Estimates, from a fitted model

# ML-estimated band gap E_g [eV]; ML-estimated thermal conductivity k [W/(m K)]
Co2 La1 O8 Ru1 Sr2, 1.04 2.04
La3S0.1W0.9Cl3O6, 3.87 1.51
CsHf0.83W1.17O6, 3.66 1.95
Ag3 Sc1 Se3, 0.86 0.394
BaMg1.79Se2.82Te0.18, 2.94 1.11
Na4Ge0.5Si1.5Te5, 1.73 0.57
Sn0.94Pt0.06AlBO4 [Pnma], 3.47 4.06
Al2 Sb4 Sn3, 0.49 8.4